Estimates from a network trained on simulations for materials that may not exist

GaAs–a-Si0.6Ca0.4O1.6 interface
functional: ML-r2SCAN with hybrid band edges
remark: a learned potential made the glass; this method failed a lab check
electron barrier: 2.98 eV

1L WSe2–a-Hf0.8Mg0.2O1.8 interface
functional: ML-r2SCAN with hybrid band edges
remark: a learned potential made the glass; this method failed a lab check
electron barrier: 1.86 eV

amorphous B0.8Si0.2O1.6 on Si
functional: ML-r2SCAN with hybrid band edges
remark: a learned potential made the glass; this method failed a lab check
electron barrier: 3.64 eV

SiGe–a-B0.8Ga0.2O1.5 interface
functional: ML-r2SCAN with hybrid band edges
remark: a learned potential made the glass; this method failed a lab check
electron barrier: 2.91 eV

GaN–a-Al0.5Si0.5O1.07N0.46 interface
functional: ML-r2SCAN with hybrid band edges
remark: a learned potential made the glass; this method failed a lab check
electron barrier: 2.92 eV

4H-SiC–a-Nb0.5Ti0.5O1.37N0.59 interface
functional: ML-r2SCAN with hybrid band edges
remark: a learned potential made the glass; this method failed a lab check
electron barrier: -0.84 eV

SiGe–a-TaYO4 interface
functional: ML-r2SCAN with hybrid band edges
remark: a learned potential made the glass; this method failed a lab check
electron barrier: 1.58 eV

amorphous Al0.5Zr0.5O1.27N0.32 on monolayer WSe2
functional: ML-r2SCAN with hybrid band edges
remark: a learned potential made the glass; this method failed a lab check
electron barrier: 1.09 eV